This document contains no calculations or measurements, only machine-learned estimates of what each named method would give. Some random noise has been added.

For the binding energy (positive if they attract) (between neutral defects) of the B–C complex (BSi–CSi) in zincblende Si0.5Ge0.5 (F-43m, no. 216, ordered alloy), estimated hybrid DFT (HSE06) yields about 0.0 eV.
If estimated hybrid DFT (HSE06) is used for Fe on Ge's site next to Sr on Ge's site in zinc-blende SiGe (F-43m, an ordered alloy), the resulting binding energy (positive if they attract) (between neutral defects) is about 1.1 eV.
The estimated hybrid DFT (HSE06) functional places the binding energy of the added interstitial for the complex formed when the Co interstitial joins a dopant-vacancy complex of composition In4V in α-Ge (remark: all defects neutral) at 1.27 eV.
Using estimated hybrid DFT (HSE06), we find that the binding energy (positive if they attract) (between neutral defects) for P on Ge's site next to interstitial Pd in zinc-blende SiGe (F-43m, an ordered alloy) is about 0.3 eV.
[estimated hybrid DFT (HSE06)] The binding energy Eb for neutral pair from neutral constituents (positive if bound) for a Zr substitutional on Si paired with interstitial Pt in zinc-blende Si0.5Ge0.5 (ordered alloy structure) is 2.1 eV.
Density functional theory with estimated hybrid DFT (HSE06) puts the binding energy (positive if they attract) (between neutral defects) for the Cuᵢ–Niᵢ center in diamond cubic elemental silicon at 0.75 eV.
For a system consisting of a complex of Na at an interstitial site and substitutional Ba (Na_i–Ba_Ge) in α-germanium, the estimated hybrid DFT (HSE06) E_bind (energy cost of separating the pair) for neutral defects is 1.8 eV.
Modelling Cu on Si's site next to P on Si's site in zinc-blende SiGe (F-43m, an ordered alloy) with estimated hybrid DFT (HSE06), one finds that the complex binding energy (positive = bound) for neutral pair from neutral constituents is 1.28 eV.
Entry for F on Ge's site next to O on Ge's site in zinc-blende SiGe (F-43m, an ordered alloy): estimated hybrid DFT (HSE06) binding energy (energy cost of separating the pair) for neutral pair from neutral constituents = 1.1 eV.
For vanadium at an interstitial site complexed with Au at an interstitial site in zinc-blende SiGe (F-43m, cubic, ordered mixed crystal), we find the estimated hybrid DFT (HSE06) binding energy of the complex for neutral pair from neutral constituents (positive if bound) to be 1.0 eV.
The binding energy (positive if they attract) (between neutral defects) obtained with estimated hybrid DFT (HSE06) for C_Ge-Co_i in diamond-cubic germanium (Fd-3m, cubic) is 0.9 eV.
Applied to a cluster of three N substituted next to a vacancy in diamond-cubic Ge (Fd-3m) after capturing one W atom in an interstitial position (remark: all defects neutral), estimated hybrid DFT (HSE06) gives the interstitial-to-cluster binding energy as 4.0 eV.
If estimated hybrid DFT (HSE06) is used for the complex formed by ruthenium at a substitutional site and an interstitial nitrogen atom in Ge, the resulting association energy (neutral pair from neutral constituents, isolated defects minus complex) is 1.76 eV.
For the Ruᵢ-Ruᵢ complex in germanium, the complex binding energy (positive if bound) for neutral defects expected from estimated hybrid DFT (HSE06) is 1.25 eV.
The estimated hybrid DFT (HSE06) value of the binding energy (positive if they attract) (between neutral defects) for substitutional strontium paired with an interstitial vanadium atom in Si (silicon) is 3.1 eV.
Next is Mn on Ge's site next to Ta on Si's site in zinc-blende SiGe (F-43m, an ordered alloy), where estimated hybrid DFT (HSE06) puts the pairing energy for neutral pair from neutral constituents (positive = bound) at 2.5 eV.
If estimated hybrid DFT (HSE06) is used for a complex of Zr at an interstitial site and Ta replacing Ge in zinc-blende Si₀.₅Ge₀.₅ (ordered arrangement of the alloy atoms), the resulting binding energy (positive if they attract) (between neutral defects) is about 1.52 eV.
